Estimated by a model fitted to DFT

estimated r²SCAN+rVV10 gives CuInSe2(110) [I-42d] with a Zr5Te6(11-20) [P-3m1] overlayer (remark: this method failed a lab check: work of separation) a W_sep of 1.05 J/m2.
estimated r²SCAN+rVV10 gives InGaSb2(100) [P-4m2] [zincblende (110)] with a La2Hf2O7(110) [Fd-3m] overlayer a W_sep of 0.54 J/m2.
estimated r²SCAN+rVV10 predicts that ScNbO4(010) [P2/c] with a Ti3B4(001) [Immm] overlayer (remark: this method failed a lab check: work of separation) has a W_sep of 1.9 J/m2.
estimated r²SCAN+rVV10 predicts that KCuO2(010) [Cmcm] with a Pt2B(10-10) [P63/mmc] overlayer (remark: this method failed a lab check: work of separation) has a W_sep of 0.43 J/m2.
estimated r²SCAN+rVV10 predicts that Pt2Si(101) [I4/mmm] with a BaNbO3(100) [Pm-3m] overlayer has a W_sep of 1.78 J/m2.
estimated r²SCAN+rVV10 predicts that Sr3BiN(100) [Pm-3m] with a HfO2(100) [P42/nmc] overlayer has a W_sep of 1.49 J/m2.
estimated r²SCAN+rVV10 gives Rh2P(111) [Fm-3m] with a Mo3Si(111) [Pm-3n] overlayer a W_sep of 4.25 J/m2.
estimated r²SCAN+rVV10 gives Co(0001) [P63/mmc] with a TaN(11-20) [P-6m2] overlayer a W_sep of 3.64 J/m2.
estimated r²SCAN+rVV10 gives Fddd Sc2Se3(001) on Cmc21 ZrGeTe4(010) a W_sep of 0.35 J/m2.
estimated r²SCAN+rVV10 gives CoSn2(110) [I4/mcm] with a Mo(100) [Im-3m] overlayer a W_sep of 3.77 J/m2.
estimated r²SCAN+rVV10 predicts that NdMg2(100) [Fd-3m] with a PdTe(10-10) [P63/mmc] overlayer has a W_sep of 2.33 J/m2.
estimated r²SCAN+rVV10 gives C2/m TaSb2(10-1) on Cmcm SrSn(010) a W_sep of 0.96 J/m2.
estimated r²SCAN+rVV10 gives Cd(0001) deposited on ZrSi(111) (remark: this method has passed no lab check, and failed one on pairs that react) a W_sep of 1.59 J/m2.
estimated r²SCAN+rVV10 gives PtGe(001) [Pnma] with a TaN(10-11) [P-6m2] overlayer a W_sep of 3.57 J/m2.
estimated r²SCAN+rVV10 gives Fe3O4(100) [Fd-3m] with a TiRe(100) [Pm-3m] overlayer a W_sep of 4.55 J/m2.
estimated r²SCAN+rVV10 predicts that MnPd(110) [P4/mmm] with a TaTe2(20-1) [C2/m] overlayer has a W_sep of 1.39 J/m2.
estimated r²SCAN+rVV10 gives FeAs2(001) [Pnnm] with a ZrO2(111) [Fm-3m] overlayer a W_sep of 0.88 J/m2.
estimated r²SCAN+rVV10 predicts that ThNi2(10-11) [P6/mmm] with an Er(0001) [P63/mmc] overlayer has a W_sep of 2.95 J/m2.
estimated r²SCAN+rVV10 gives Sr3SiO5(110) [P4/ncc] with a BaAg5(11-21) [P6/mmm] overlayer (remark: this method failed a lab check: work of separation) a W_sep of 1.25 J/m2.
estimated r²SCAN+rVV10 gives Re(10-10) [P63/mmc] with a Nd(0001) [P63/mmc] overlayer a W_sep of 3.52 J/m2.
estimated r²SCAN+rVV10 gives Fd-3m HfMo2(100) on Fd-3m Si(100) (remark: this method failed a lab check: work of separation) a W_sep of 5.1 J/m2.
estimated r²SCAN+rVV10 predicts that Fd-3m C(110) on P21/m ZrSe3(001) has a W_sep of 0.41 J/m2.
estimated r²SCAN+rVV10 gives Bi2Te3(0001) [R-3m] with a Xe(111) [Fm-3m] overlayer a W_sep of 0.18 J/m2.
estimated r²SCAN+rVV10 predicts that BaZrO3(110) [Pm-3m] with a Co2MnGe(110) [Fm-3m] overlayer (remark: this method failed a lab check: work of separation) has a W_sep of 1.74 J/m2.